Properties predicted by machine learning for known or invented materials (not simulated directly).

Q: What does ML-r2SCAN with HSE06 band edges give for the point defect N_S in monoclinic bismuth gallium iridium sulfide BiGaIr₂S₆ (#11) (remark: further charges may be stable)?
A: The transition level above valence band (0/-1) is 0.08 eV.

Task: estimate the ML-PBEsol result for the zirconium tin germanide ZrSnGe (P2$_{1}$/m).
Answer: bulk modulus 100 GPa